To the reader: each result here is what a machine-learned model estimates the named functional would give, not a calculation or measurement. Some random noise has been added.

For the nearest-neighbour configuration of the Pd adatom and an added Au atom on top of the layer in monolayer MoS2, the surrogate HSE06 neutral-pair binding energy (positive when the pair is more stable than its separate neutral parts) is about 1.54 eV.
In the surrogate HSE06 description of interstitial Hf adjacent to Au occupying one Ga site in wurtzite GaN, the binding energy (cost of moving the two defects far apart, all species neutral) is 5.54 eV.
The binding energy (energy released when two neutral defects form a neutral pair) obtained with surrogate HSE06 for a single Fe interstitial next to one Fe atom in place of a host Sr atom in SrTiO3 is 2.4 eV.
The surrogate HSE06 defect binding energy (pair and separate parts all uncharged, positive means bound) for one Sb atom in place of a host O atom directly beside a vacant O site in GeO2 (P3121) is 2.2 eV.
Question: For an extra Pt atom between lattice sites directly beside interstitial Fe in zinc-blende ZnS, what is the binding energy (neutral pair relative to its separate neutral parts, positive if bound) in surrogate HSE06? Answer: 1.5 eV.
Within surrogate HSE06, the defect binding energy (pair and separate parts all uncharged, positive means bound) for ZnO with the Si-on-O substitution sitting right next to the F_i defect comes to 2.45 eV.
Q: What is the surrogate HSE06 pair binding energy for Na at an interstitial site and C on the Se sublattice side by side in ZnSe (remark: all defects neutral)? A: 2.35 eV.
Estimated defect-defect binding energy for Au substituting for In as a nearest neighbour of a single W atom replacing In in In0.5Ga0.5As, with In and Ga in alternate (001) planes (the real alloy is mostly random) (remark: all defects neutral) (surrogate HSE06): 0.4 eV.
Using surrogate HSE06, we find that the pair dissociation energy (energy needed to split the neutral pair into isolated neutral defects) for bixbyite Sc2O3 with Na occupying one Sc site sitting right next to N on the O sublattice is about 0.5 eV.
Note on Ca substituting for Mg immediately neighbouring a single H interstitial in MgO (Fm-3m): association energy (energy released on pairing, with all species neutral) with surrogate HSE06 is about 1.44 eV.
With surrogate HSE06, the neutral binding energy (referenced to the two isolated neutral defects, positive if pairing is favoured) for the nearest-neighbour pair of an interstitial Ni atom and an extra O atom between lattice sites in Al2O3 (R-3c) is about 3.1 eV.
Evaluating the complex binding energy (sum of the two neutral formation energies minus that of the neutral pair) for a defect pair in monolayer WSe2 with substitutional N on the Se site next to Sb at a site normally held by Se with surrogate HSE06 gives 1.8 eV.
For Se substituting for O directly beside one La atom in place of a host Zn atom in wurtzite ZnO (remark: all defects neutral), surrogate HSE06 gives the defect-pair binding energy as about -0.7 eV.
In the case of the In_Zr substitutional defect immediately neighbouring the Zr vacancy in Hf0.5Zr0.5O2 in hafnia's polar orthorhombic form, with Hf and Zr in alternate (001) planes, the complex binding energy (sum of the two neutral formation energies minus that of the neutral pair) from surrogate HSE06 is -0.3 eV.
Our surrogate HSE06 estimate of the pair dissociation energy (energy needed to split the neutral pair into isolated neutral defects) for a pair of adjacent defects in monolayer MoS2 comprising As on the S sublattice and substitutional Pt on the Mo site is 1.1 eV.
